Learned estimates of DFT results (not simulated directly)

When Zn15Cu5Bi4Ru4 (C2/m) is calculated with ML-DFT (r2SCAN), the estimated band gap is 0.00 eV.
When ZnAlF5 (Immm) is calculated with ML-DFT (r2SCAN), the electron effective mass is 0.55 m_e.
We ran ML-r2SCAN+rVV10 on C16H14N2S3 (P-1) and found that its electron effective mass is 5.2 m_e.
We ran ML-r2SCAN+U on K3Rb5Tl3Cu5O8 (P1) and found that its electron effective mass is 1.22 m_e.
When the (10-10) face of PdBi (P6_3/mmc) is calculated with ML-DFT (r2SCAN), the work function is 4.26 eV.
When TaOBr2Cl (C2/m) is calculated with ML-DFT (r2SCAN), the hole mass is 2.69 m_e.
When amorphous Cr77Al16N7 at 3.019 g/cm³ is calculated with ML-r2SCAN+rVV10 (remark: a learned potential made the glass), the Young's modulus is 237 GPa.
We ran ML-HSE06+SOC on GaAs/Al0.4375Ga0.5625As on InP(001) (remark: this method failed a lab check) and found that its electron barrier from the first layer into the second is 0.41 eV.
When Nb on Ca's site in CaZnP (C2/m) (in the growth that favours it most) is calculated with ML-r2SCAN+rVV10 with HSE06 band edges (remark: further charges may be stable), the formation energy with Fermi level in mid gap is 2.19 eV.
When Y5Pd2Fe3 (Cmcm) is calculated with ML-DFT (r2SCAN), the resistivity at 300 K is 116 μΩ cm.
We ran ML-hybrid DFT (HSE06) on Ta2LaO6 (C2/m) and found that its estimated band gap is 0.68 eV.
When amorphous Ta66Hf20Zr14 oxide is calculated with ML-r2SCAN+rVV10 (remark: a learned potential made the glass), the density is 7.71 g/cm³.
When NaMnFeCo2PO8 (Pna2_1) is calculated with ML-r2SCAN+U+rVV10, the electron effective mass is 7.6 m_e.
We ran ML-r2SCAN+rVV10 on amorphous Ge25B44Se31 (remark: a learned potential made the glass) and found that its formation energy is -0.02 eV/atom.
We ran ML-r2SCAN+rVV10 with HSE06 band edges on N on Se's site in Cd2ZnTe2Se (Cmc21) (remark: further charges may be stable) and found that its transition level above valence band (0/-1) is 0.02 eV.
We ran ML-DFT (r2SCAN) on the (111) face of Pb2YTaO6 (C2/c) and found that its ionization potential is 5.53 eV.
We ran ML-hybrid DFT (HSE06) on CrMg3O8 (P1) and found that its electronic permittivity is 3.44.
When La4HfN5 (I4) is calculated with ML-hybrid DFT (HSE06), the estimated band gap is 0.00 eV.
We ran ML-hybrid DFT (HSE06) on the (111) face of K2NiRhF6 (Cmce) (from the bulk band edges) and found that its ionization potential is 5.69 eV.
When Ba0.5Ca0.5ZrO3/LaScO3 on BaZrO3(001) is calculated with an ML model of a dielectric-dependent hybrid+SOC (remark: this method failed a lab check), the electron barrier from the first layer into the second is 0.90 eV.
We ran ML-DFT (r2SCAN) on the neutral v_{In} defect in InCu2Ge2 (I4/mmm) (In-rich) and found that its formation energy is 0.73 eV.
When a film of CaRu on a-ZrO2 is calculated with ML-DFT (r2SCAN) (remark: a learned potential made the glass; this method failed a lab check), the effective work function is 3.57 eV.
We ran ML-r2SCAN+rVV10 on the (103) face of Na2LuSbS4 (I-4) and found that its surface energy is 0.49 J/m2.
When Sm4HfMnRh2O12 (P-3) is calculated with ML-r2SCAN+U, the hole mass is 6.1 m_e.